Estimates, from a fitted model

Columns: ML-estimated band gap [electron volts]; ML-estimated temperature of fusion [K]; ML-estimated elastic modulus [gigapascals]
K1.8Rb0.2SiF6 (Fm-3m) | 9.59 762 24.3
CaCd0.8Be1.2As2 (calcium cadmium beryllium arsenide) | 1.34 1455 101
BaCuO2 | 1.38 1649 103
Au2CoReO6 (gold cobalt rhenium oxide) (P2_1/c) | 1.75 977 64
Gd4Ge(SO)4 | 2.70 1819 116
Fe2Ti0.95Mn0.05O4 (iron titanium manganese oxide) | 1.42 1690 130
K3NaSn3S8 (potassium sodium tin sulfide) | 2.70 904 28.6
Sb5BrSe7 | 1.22 832 34.6
Mg2Ge0.75Si0.25 | 0.70 1348 105
HgBrCl0.3F0.7 | 3.04 575 26.5
MgIn6GeAs4P4 | 1.08 1174 75
LiInI4O11.28Se0.72 | 3.97 812 47.4
Al0.89In0.11As0.75P0.25 (F-43m) | 2.16 1741 103
S0.3Se0.7 | 2.08 454 23.2
Tm(KTe)3 | 2.18 1154 23.3
Lu0.75Yb0.25VO4 (lutetium ytterbium vanadium oxide) | 3.65 2051 150
BaCeNiS2.85O0.15 | 1.12 1600 78
Si1.2Ge4.8P | 0.89 944 113
La4GaSbS9 | 2.27 1521 70
Zn0.7888Cd0.1972Te0.755Sm0.259 | 0.74 1198 58
MgAsSe3 (R-3) | 1.94 910 46.0
Cu2Sn0.4Si0.6S3 | 1.66 1170 81
Na2Cd(SO3)2 | 4.96 910 50
ordered K0.5Rb0.5PSe4 | 2.29 702 19.1